Compound; Theory; Remark; Valence offset (film less substrate) [eV]
Ia-3 La2O3(110) on Fm-3m NdN(100), fit 2; ML-r2SCAN+rVV10 with HSE06 band edges; 4f levels left out; -2.63
trigonal Li₂CeP₂ (0001)/hexagonal InN (0001)A interface; ML-r2SCAN+rVV10 with HSE06 band edges; -; 0.42
tetragonal Cu₂CdSiTe₄ (001)/cubic Ge (110) interface; ML-r2SCAN+rVV10 with HSE06 band edges; -; -0.40
hexagonal ZnO (112̄0)/zinc-blende BeTe (110) interface; ML-r2SCAN+rVV10 with HSE06 band edges; -; -2.18
defect chalcopyrite ZnIn₂Te₄ (100)/orthorhombic LaFeO₃ (100) interface; ML-r2SCAN+rVV10 with HSE06 band edges; -; 1.37
hexagonal InN (101̄0)/tetragonal Sr₃SiO₅ (110) interface; ML-r2SCAN+rVV10 with HSE06 band edges; -; 0.61
I4/m Ba2CaWO6(112) on F-43m BN(110); ML-r2SCAN+rVV10 with HSE06 band edges; -; -1.31
orthorhombic CaSO₄ (001)/cubic In₂O₃ (110) interface; ML-r2SCAN+rVV10 with HSE06 band edges; -; -0.92
P21/c GeS2(001) on I-4 BPO4(100); ML-r2SCAN+rVV10 with HSE06 band edges; -; 4.64
P41212 MgAs4(100) on R-3 MgPdF6(01-12); ML-r2SCAN+rVV10 with HSE06 band edges; -; 3.20
orthorhombic Sr₃P₄ (100)/rock-salt MgO (100) interface; ML-r2SCAN+rVV10 with HSE06 band edges; -; 2.32
orthorhombic AgCuS (010)/cubic RbMnF₃ (100) interface; ML-r2SCAN+rVV10 with HSE06 band edges; -; 0.66